Estimates from a network trained on simulations for materials that may not exist (not first-principles results).

## MgCdZn2As4 (P21)
ML-r2SCAN+D4 results
shear modulus: 32.3 GPa

## HgAl2S4 bilayer
ML-r2SCAN+rVV10 results
remark: this method failed a lab check
separation work: 0.358 J/m^2